# Approximate values from a learned model for possibly hypothetical materials

We ran ML-r²SCAN on BaNiRhGe₂ (barium nickel rhodium germanide) [I4̄m2, No. 119] and found that its shear modulus is 32 GPa.
When CsSc₂Te₄ (cesium scandium telluride) [P2/m, No. 10] is calculated with ML-r²SCAN, the shear modulus is 11 GPa.